Crystal; Symmetry; Case; Theory; Remark; Result
a-Se-Ge-Ga-Sb (17 at.% Ge, 10 at.% Ga and 8 at.% Sb, balance Se); -; -; ML-r²SCAN+D3; a learned potential made the glass; predicted band gap excluding tail states 1.7 eV
cubic C(111) on a hexagonal V2AlC(0001) substrate; -; -; ML-r²SCAN+rVV10; this method failed a lab check; work of separation (WoS) 6.9 J/m2
orthorhombic ordered Mg0.25Cd0.75InPSe; Pmn21, orthorhombic; -; ML-r²SCAN; -; r2SCAN electronic dielectric constant 7.5
tetragonal Ba2NiH6; I4/mmm, tetragonal; -; ML-r²SCAN+U and HSE06; -; high-frequency dielectric constant 4.8
orthorhombic FrMgSb; Pnma, orthorhombic; antimony-on-francium antisite (SbFr); ML-r²SCAN with HSE06 band edges; further charges may be stable; (1+/0) thermodynamic transition level above the valence band edge 0.4 eV
interface of Si1−xGex (x = 0.40625) with Si0.40625Ge0.5Sn0.09375 on Ge(001); -; -; ML-HSE06 with spin–orbit coupling; this method failed a lab check; valence band offset (Si0.59375Ge0.40625 relative to Si0.40625Ge0.5Sn0.09375) -0.1 eV
tetragonal Sb2O(SO4)2; P41212, tetragonal; -; ML-r²SCAN; -; effective mass of holes 3.2 m₀
trigonal K3In4Ge3AsSe15; P3m1, trigonal; -; ML-r²SCAN+rVV10; without LO-TO splitting; highest optical phonon frequency at Γ 309 cm^-1